Estimates for ideal, clean interfaces

[ML-predicted r²SCAN+rVV10] carbon(0001) (P6₃/mmc)/SrSn(010) (Cmcm) interface: work of interfacial separation = 0.53 J/m2
[ML-predicted r²SCAN+rVV10] Ta₄N₅(001) (I4/m)/yttrium pyrogermanate (001) (P4₃2₁2) interface (remark: this method failed a lab check: work of separation): work of interfacial separation = 2.03 J/m2
[ML-predicted r²SCAN+rVV10] AuSn(10-10) (P6₃/mmc)/tungsten diselenide (0001) (P6₃/mmc) interface (remark: this method failed a lab check: work of separation): work of interfacial separation = 0.4 J/m2
[ML-predicted r²SCAN+rVV10] YCuS₂(001) (Pnma)/thallium indium diselenide (100) (I4/mcm) interface: work of interfacial separation = 0.26 J/m2
[ML-predicted r²SCAN+rVV10] neodymium monoselenide (100) (Fm-3m)/lead fluoride (111) (Fm-3m) interface (remark: this method failed a lab check: work of separation): work of interfacial separation = 1.1 J/m2
[ML-predicted r²SCAN+rVV10] ZrIr₃(100) (Pm-3m)/Co₂MnGe(110) (Fm-3m) interface: work of interfacial separation = 4.99 J/m2
[ML-predicted r²SCAN+rVV10] cobalt triantimonide (110) (Im-3)/TiPtSn(110) (F-43m) interface: work of interfacial separation = 2.53 J/m2
[ML-predicted r²SCAN+rVV10] silver subfluoride (10-10) (P-3m1)/Cu₃Sn(100) (Pmmn) interface: work of interfacial separation = 1.61 J/m2